Values estimated by a neural network for known or invented materials (not simulated directly):

| Formula | Symmetry | System | Functional | Remark | Predicted E_g(surface) [eV] |
|---|---|---|---|---|---|
| trigonal Pb2O2CN2 | P-3m1, No. 164 | (10-12) face | ML-r2SCAN | - | 2.51 |
| orthorhombic Ca2BaSi2O7 | Pnma, No. 62 | (0 0 1) face | ML-r2SCAN | - | 4.19 |
| K2N2 | P63/mmc | (10-11) surface | ML-r2SCAN | - | 0.58 |
| monoclinic GaSb7S12 | C2/m, No. 12 | (0 0 1) face | ML-r2SCAN+rVV10 | - | 1.22 |
| hexagonal Ru2Ba5O10 | P6_3/mmc, No. 194 | (10-10) face | ML-r2SCAN | - | 1.02 |
| M-gadolinium orthoniobate | - | (1 1 -1) face | ML-r2SCAN | - | 4.11 |
| monoclinic CrSrP2O7 | P2_1/c, No. 14 | (1 0 -1) face | ML-r2SCAN+U | - | 2.22 |
| triclinic AgZn2F12 | P-1, No. 2 | (2 -1 0) face | ML-r2SCAN+rVV10 | - | 0.54 |
| Sb2O(CN2) | Pccn | (001) surface | ML-r2SCAN | - | 1.71 |
| hexagonal NiFeGa2Sm6S14 | P6_3, No. 173 | (10-10) face | ML-r2SCAN | 4f levels left out | 0.37 |
| triclinic SnCs4S4 | P-1, No. 2 | (-1 1 3) face | ML-r2SCAN | - | 2.68 |
| orthorhombic Au2InSiSe4 | I222, No. 23 | (0 0 1) face | ML-r2SCAN+rVV10 | - | 0.76 |
| orthorhombic InScS3 | Pnma, No. 62 | (1 1 4) face | ML-r2SCAN | - | 1.97 |
| YCo(CO)6 | P63/mmc | (10-10) surface | ML-r2SCAN | - | 2.69 |
| tetragonal potassium tetraiodopalladate(II) | P4/mmm, No. 123 | (1 0 2) face | ML-r2SCAN+rVV10 | - | 0.87 |
| rhombohedral YSb3Se6 | R-3m, No. 166 | (0001) face | ML-r2SCAN+rVV10 | - | 0.67 |